ML-DFT (r2SCAN) gives glassy 70.8SiO2-24.2La2O3-5TiO2 (mol%) (remark: a learned potential made the glass) a formation energy per atom (ΔEf) of -3.28 eV/atom.
ML-r2SCAN+D3 predicts that glassy Sb23Si13Te64 (remark: a learned potential made the glass) has a formation energy per atom (ΔEf) of 0.01 eV/atom.
ML-DFT (r2SCAN) gives glassy Ta0.57Si0.43O1.191N0.73 (remark: a learned potential made the glass) a formation energy per atom (ΔEf) of -2.11 eV/atom.
ML-DFT (r2SCAN) gives amorphous Si20.9Y18.5O43.1N17.6 (remark: a learned potential made the glass) a formation energy per atom (ΔEf) of -2.77 eV/atom.
ML-r2SCAN+D3 predicts that glassy Sb20As10Ge6Se64 (remark: a learned potential made the glass) has a formation energy per atom (ΔEf) of -0.13 eV/atom.
ML-DFT (r2SCAN) predicts that glassy Si0.52Sc0.25Ta0.23O1.234N0.504 (remark: a learned potential made the glass) has a formation energy per atom (ΔEf) of -2.49 eV/atom.
ML-DFT (r2SCAN) gives glassy 87.6SiO2-7.3Ta2O5-5.1Al2O3 (mol%) (remark: a learned potential made the glass) a formation energy per atom (ΔEf) of -2.93 eV/atom.
ML-r2SCAN+D3 gives glassy Al9Si7Se65Te19 (remark: a learned potential made the glass) a formation energy per atom (ΔEf) of -0.19 eV/atom.
ML-DFT (r2SCAN) predicts that glassy Ta0.78Al0.13Y0.09O1.63N0.433 (remark: a learned potential made the glass) has a formation energy per atom (ΔEf) of -2.52 eV/atom.
ML-DFT (r2SCAN) predicts that amorphous Si44Mg28Al23Ti5 oxide (remark: a learned potential made the glass) has a formation energy per atom (ΔEf) of -2.98 eV/atom.
ML-DFT (r2SCAN) predicts that amorphous Ta53Si40Sr7 oxide (remark: a learned potential made the glass) has a formation energy per atom (ΔEf) of -2.98 eV/atom.
ML-r2SCAN+D3 gives amorphous Ge28As72 (remark: a learned potential made the glass) a formation energy per atom (ΔEf) of -0.03 eV/atom.
ML-r2SCAN+D3 predicts that glassy Ge28Sb20S52 (remark: a learned potential made the glass) has a formation energy per atom (ΔEf) of -0.17 eV/atom.
ML-DFT (r2SCAN) predicts that glassy 92.5SiO2-5.4Sc2O3-2.2Y2O3 (mol%) (remark: a learned potential made the glass) has a formation energy per atom (ΔEf) of -3.01 eV/atom.
ML-r2SCAN+D3 gives glassy Ge15Sb10As7Te68 (remark: a learned potential made the glass) a formation energy per atom (ΔEf) of 0.06 eV/atom.
ML-r2SCAN+D3 predicts that amorphous As22Ge22Te47Se9 (remark: a learned potential made the glass) has a formation energy per atom (ΔEf) of 0.06 eV/atom.